* Zn2SnSiP4 in I-4, Ge substitutional on P, in the growth that favours it most: ML-r²SCAN with HSE06 band edges (remark: further charges may be stable) defect formation energy at mid-gap 0.96 eV
* CdAs2P in P21/c, Sn on As's site: an ML model of the study of a defect (r²SCAN, against HSE06's band edges) (remark: further charges may be stable) mid-gap defect formation energy in the most favourable chemical-potential limit 0.84 eV
* Cs2US4 in I4/mmm, interstitial Cs, in the growth that favours it most: ML-r²SCAN+rVV10 with HSE06 band edges (remark: further charges may be stable) defect formation energy at mid-gap 0.69 eV
* MgZnS2 in Pmc21, Zn on the Mg site, in the growth that favours it most: ML-r²SCAN with HSE06 band edges (remark: further charges may be stable) defect formation energy at mid-gap -0.04 eV
* MgCdSn2As4 in I-4, Sn vacancy defect, in the growth that favours it most: ML-r²SCAN+rVV10 with HSE06 band edges (remark: further charges may be stable) defect formation energy at mid-gap 1.81 eV
* MgGaAlO4 in P4122, Li substitutional on Mg: an ML model of the study of a defect (r²SCAN, against HSE06's band edges, with one trapped carrier's self-interaction removed) (remark: further charges may be stable) mid-gap defect formation energy in the most favourable chemical-potential limit 0.51 eV
* InS in R3m, P substitutional on S, in the growth that favours it most: ML-r²SCAN+rVV10 with HSE06 band edges (remark: further charges may be stable) defect formation energy at mid-gap 1.13 eV
* Ta2O5 in C2/m, Ta vacancy defect, in the growth that favours it most: ML-r²SCAN with HSE06 band edges (remark: further charges may be stable) defect formation energy at mid-gap 5.71 eV
* BaAgSeF in P4/nmm, Sr substitutional on Ag, in the growth that favours it most: ML-r²SCAN with HSE06 band edges (remark: further charges may be stable) defect formation energy at mid-gap 2.11 eV
* TiV2O7 in Pa-3, interstitial vanadium, in the growth that favours it most: ML-r²SCAN with HSE06 band edges (remark: further charges may be stable) defect formation energy at mid-gap -1.00 eV
* Ag2Ga2Te3Se in C2, Mg substitutional on Ga, in the growth that favours it most: ML-r²SCAN+rVV10 with HSE06 band edges (remark: further charges may be stable) defect formation energy at mid-gap 0.49 eV
* pyrochlore Cd2Ta2O7, Be interstitial: an ML model of the study of a defect (r²SCAN, against HSE06's band edges) (remark: further charges may be stable) mid-gap defect formation energy in the most favourable chemical-potential limit -1.35 eV
* HfS2 in R-3m, N substitutional on S, in the growth that favours it most: ML-r²SCAN+rVV10 with HSE06 band edges (remark: further charges may be stable) defect formation energy at mid-gap 1.12 eV
* SrCaSi in Pnma, H interstitial: an ML model of the study of a defect (r²SCAN, against HSE06's band edges) (remark: further charges may be stable) mid-gap defect formation energy in the most favourable chemical-potential limit 0.54 eV
* BaCdSnTe4 in Ama2, Cd vacancy defect: an ML model of the study of a defect (r²SCAN+rVV10, against HSE06's band edges, with one trapped carrier's self-interaction removed) (remark: further charges may be stable) mid-gap defect formation energy in the most favourable chemical-potential limit 1.26 eV
* SrTiSeO6 in P312, Tb substitutional on Sr, in the growth that favours it most: ML-r²SCAN with HSE06 band edges (remark: further charges may be stable) defect formation energy at mid-gap 0.17 eV